Estimated by a model fitted to DFT

We ran ML-predicted r2SCAN+rVV10 on strontium carbonate (001) (Pnma) on top of selenium(10-10) (P3<sub>1</sub>21) and found that its work of separation is 0.33 J m-2.